Machine-learning estimates, not calculations

At the surrogate HSE06 level, a nearest-neighbor pair of interstitial Mn and Ag substituting for Ga in zinc-blende GaAs in F-43m (remark: shallow levels aren't counted) shows a location of ε(+1/0) above the valence band edge of 0.25 eV.
According to ML-estimated HSE06, a lanthanum atom occupying a hafnium site paired with manganese at a hafnium site in monoclinic HfO2 (remark: shallow levels aren't counted) has a E(+1/0) − E_VBM of 0.79 eV.
According to ML-predicted HSE06, Be on Ga's site next to interstitial C in β-Ga2O3 (remark: shallow levels aren't counted) has a +2/+1 level, VBM-referenced of 0.68 eV.